Estimates, from a fitted model

# ML-estimated melting point [K]; ML-estimated highest optical phonon frequency [cm-1]
ZrWO5: 1900 1000
Er2Cd3: 1300 140
Cr3Cd3P5: 1300 400
rhombohedral Ru7Mo6 (R-3m, #166): 2100 240
Ca3Tm4S9: 1900 330
cubic In0.15Ga0.85N (F-43m, #216): 2000 700
AsClO: 420 740
Ca3Pb2: 1300 190